In3GaN4 (P-43m), interstitial N, in the growth that favours it most by ML-r2SCAN+rVV10 with HSE06 band edges (remark: further charges may be stable) => midgap formation energy 2.62 eV
BiRhSe (P2_13, cubic), N substituting for Se (NSe), at the chemical potential limit most favorable to the defect by ML-r2SCAN with HSE06 band edges (remark: further charges may be stable) => midgap formation energy 3.94 eV
Sr2ScAlSe5 (Cmc2_1, orthorhombic), Fe substituting for Sc (FeSc), at the chemical potential limit most favorable to the defect by ML-r2SCAN+rVV10 with HSE06 band edges (remark: further charges may be stable) => midgap formation energy 0.53 eV
HfS3 (Cmcm, orthorhombic), Cl substituting for S (ClS), at the chemical potential limit most favorable to the defect by ML-r2SCAN+rVV10 with HSE06 band edges (remark: further charges may be stable) => midgap formation energy 0.81 eV
CaTi2S4 (P-1, triclinic), H interstitial defect (H_{i}) by an ML model of the study of a defect (r2SCAN+rVV10, against HSE06's band edges) (remark: further charges may be stable) => E_f(defect) at EF = (EV + EC)/2 for the most favorable chemical potentials 1.28 eV
Zn3S2Se (Cc, monoclinic), N substituting for S (NS), at the chemical potential limit most favorable to the defect by ML-r2SCAN+rVV10 with HSE06 band edges (remark: further charges may be stable) => midgap formation energy 1.58 eV
As2O5 (Fdd2, orthorhombic), Li interstitial defect (Li_{i}), at the chemical potential limit most favorable to the defect by ML-r2SCAN with HSE06 band edges (remark: further charges may be stable) => midgap formation energy -0.08 eV
Sm2PuO4F2 (Pnma), interstitial H, in the growth that favours it most by ML-r2SCAN with HSE06 band edges (remark: further charges may be stable) => midgap formation energy 0.56 eV
ordered AlSb0.125As0.875 (F-43m, cubic), Mn substituting for Al (MnAl) by an ML model of the study of a defect (r2SCAN, against HSE06's band edges) (remark: further charges may be stable) => E_f(defect) at EF = (EV + EC)/2 for the most favorable chemical potentials 0.85 eV
Sc2WO6 (P4_2/mnm, tetragonal), Mg substituting for Sc (MgSc), at the chemical potential limit most favorable to the defect by ML-r2SCAN with HSE06 band edges (remark: further charges may be stable) => midgap formation energy 0.30 eV
NaCuSi6As6 (P2/m, monoclinic), Si vacancy defect (VSi), at the chemical potential limit most favorable to the defect by ML-r2SCAN with HSE06 band edges (remark: further charges may be stable) => midgap formation energy 1.86 eV
Mg16HfSn7Ge8P32 (I-4), P on Ge's site, in the growth that favours it most by ML-r2SCAN with HSE06 band edges (remark: further charges may be stable) => midgap formation energy 0.96 eV